Machine-learning estimates (not calculations).

With ML-DFT-r2SCAN, we obtain for a neutral silver vacancy in TaAg3Te4 in P-43m (silver chemical potential at its upper limit) a formation energy of 0.80 eV.

Calculations on SnMgN2 in Fd-3m with ML-DFT-r2SCAN yield a static dielectric constant of 19.6.

With ML-r²SCAN+rVV10 with HSE06 band edges, we obtain for the CoSi2(111)/ML WSSe (Se side down) contact (remark: this method failed a lab check) an electron barrier of 1.68 eV.

Calculations on cubic TiCoSb(110)/hexagonal MoTe2(0001) with ML-r²SCAN+rVV10 with HSE06 band edges yield a valence offset (film less substrate) of 0.19 eV.

Calculations on the interchange of one K atom and one Al atom in AlKS2 in Pccn (charge: 0) with ML-DFT-r2SCAN yield an energy to exchange two nearby atoms of 4.10 eV.

With ML-r²SCAN+rVV10 with HSE06 band edges, we obtain for Fe on Mg's site in MgTe in F-43m (remark: further charges may be stable) a transition level above valence band (0/-1) of 2.67 eV.

With ML-DFT-r2SCAN, we obtain for BiSb7O16 in P21/m a predicted band gap of 2.47 eV.

With ML-r²SCAN with HSE06 band edges, we obtain for Zn on Ca's site in CaCN2 in R-3m (remark: further charges may be stable) a transition level above valence band (0/-1) of 4.41 eV.